Surrogate-model predictions

formula & theory & remark & work of separation (WoS) [J/m^2] \\
\hline
film of FeRh (100) on AgSbF$_6$ (100) & ML-predicted r2SCAN+rVV10 & this method failed a lab check: work of separation & 2.7 \\
film of NbPd$_3$ (112) on Na$_2$PtO$_2$ (011) & ML-predicted r2SCAN+rVV10 & this method failed a lab check: work of separation & 1 \\
film of SrPd$_5$ (10$\bar{1}$0) on Mo$_2$C (010) & ML-predicted r2SCAN+rVV10 & - & 4 \\
film of TiSi (001) on CaMg$_2$N$_2$ (10$\bar{1}$1) & ML-predicted r2SCAN+rVV10 & this method failed a lab check: work of separation & 1.9 \\
film of Pa (110) on YB$_{12}$ (111) & ML-predicted r2SCAN+rVV10 & - & 6.4 \\
P63/mcm Nb5N6(10-12) on P6222 NbGe2(10-10) & ML-predicted r2SCAN+rVV10 & - & 3 \\
P42/mnm IrO2(101) on Cmcm YGe(010) & ML-predicted r2SCAN+rVV10 & - & 3.3 \\
film of SiTe$_2$ (0001) on Sb (0001) & ML-predicted r2SCAN+rVV10 & - & 0.3 \\
film of Ta (110) on PrScO$_3$ (100) & ML-predicted r2SCAN+rVV10 & this method failed a lab check: work of separation & 2.3 \\
film of Ru$_2$Si (001) on TiC (100) & ML-predicted r2SCAN+rVV10 & - & 3 \\
P6/mmm YCu5(0001) on I4/mmm In(001) & ML-predicted r2SCAN+rVV10 & - & 2.3 \\
film of CaTiO$_3$ (100) on ZrSe$_3$ (001) & ML-predicted r2SCAN+rVV10 & - & 0.4 \\